We used a machine-learned model to estimate what the named method would give for every value below; these are not calculations or measurements. Some random noise has been added.

The ML-HSE06 functional places the interstitial binding energy (relative to the existing neutral cluster and a distant neutral interstitial, positive if bound) for interstitial Nb added to the vacancy-centred Si3V cluster in germanium at 3.7 eV.
Entry for an extra Au atom between lattice sites added to a vacancy with three Be on neighbouring lattice sites in Ge: ML-HSE06 neutral-interstitial binding energy = 4.35 eV.
Applied to a single InV defect in germanium after capturing an extra Al atom between lattice sites, ML-HSE06 gives the neutral-interstitial binding energy as 4.0 eV.
For Si (Fd-3m) with Au at an interstitial site sitting right next to the Ga_Si substitutional defect, ML-HSE06 gives the neutral-state binding energy as about 1.1 eV.
With the ML-HSE06 functional, the binding energy (drop in energy from two distant neutral defects to one neutral pair) for the nearest-neighbour configuration of Co at an interstitial site and an extra Ru atom between lattice sites in germanium works out to about 1.7 eV.
ML-HSE06 puts the cluster binding energy (isolated neutral vacancy and dopants minus the neutral cluster) for the vacancy-dopant cluster S3CV in Si at about 8.9 eV.
The neutral binding energy (referenced to the two isolated neutral defects, positive if pairing is favoured) obtained with ML-HSE06 for an interstitial Au atom and Re at a site normally held by Si on neighbouring sites in Si (Fd-3m) is 1.1 eV.
